Output of a DFT surrogate for real and hypothetical materials:

tetragonal CuInSiN₄ (102) surface (I4̄), from the bulk band edges
functional: ML-DFT-HSE06
ionisation energy: 5.97 eV

amorphous ZrO₂/crystalline Hf₃Mg interface
functional: ML-DFT-r2SCAN
remark: a learned potential made the glass; this method failed a lab check
effective work function: 3.54 eV

Ti(B) alloy at 450 K
functional: ML-DFT-r2SCAN
Gibbs free energy of grain boundary segregation: -0.44 eV

monoclinic Y(SeO₄)F (C2/m)
functional: ML-DFT-HSE06
predicted Eg: 6.39 eV

PdSb₂/GaN(0001)
functional: ML-r²SCAN with HSE06 band edges
remark: this method failed a lab check
Ec − EF at the interface: 0.79 eV

orthorhombic Rb₂HgZn₂Te₄ (I222)
functional: ML-r²SCAN+rVV10
bulk modulus B: 23.0 GPa

triclinic SrMg₂(AsO₄)₂ (P1̄)
functional: ML-DFT-r2SCAN
remark: without LO-TO splitting
highest Γ-point phonon frequency: 902 cm-1

Tl2BiSe (P-3m1), (11-23) surface
functional: ML-r²SCAN+rVV10
WF: 3.90 eV